Estimates, from a fitted model

For each compound: ML-estimated heat conductivity [W m⁻¹ K⁻¹]; ML-estimated enthalpy of formation [eV/atom]; ML-estimated mean atomic volume [Å³]; ML-estimated bulk modulus [GPa]; ML-estimated modulus of rigidity [GPa]
Fe2O = 10.8 -0.80 11.04 130 43.5
Cs2Fe3S4 = 1.71 -0.96 25.6 26 14.1
Nd2Al3Sb2P3 = 2.73 -0.94 23.9 74 38.3
InSiAgS4 = 0.84 -0.69 22.7 40 17.9
AlIn0.9Ga0.1P2 = 11.4 -0.54 22.5 78 40.4
Ba9Zr6Cd2S23 = 0.77 -2.00 26.0 64 30.2
GeFe3Te2 = 6.2 -0.15 18.68 44 23.1
Na3SnN7 = 3.73 0.00 13.94 36 23.4